AlSi₄As (space group Pmn2₁, No. 31), antisite arsenic on the aluminum sublattice by ML-DFT-HSE06 (remark: further charges may be stable) => transition level above valence band (+1/0) 0.78 eV